Zr₃TiMo₈O₃₂ (space group C2) was studied in ML-r2SCAN, where its optical dielectric constant calculated with r2SCAN equals 4.23.

LiGaSeS (space group Cc) was studied in ML-r2SCAN, where its optical dielectric constant calculated with r2SCAN equals 4.96.